Formula, Space group, Method, Birefringence at long wavelengths
CaBi2B4O10, P-1, ML-r²SCAN shifted to the HSE06 gap, 0.066